{"compound": "film of tetragonal Nb5Se4 (100) on tetragonal LaCuOS (102), coincidence cell 3", "method": "ML-r2SCAN+rVV10 with HSE06 band edges", "remark": "this method failed a lab check", "electron barrier [eV]": 1.77}
{"compound": "film of orthorhombic Pd7Se4 (010) on orthorhombic MoO3 (100)", "method": "ML-r2SCAN+rVV10 with HSE06 band edges", "remark": "this method failed a lab check", "electron barrier [eV]": 0.27}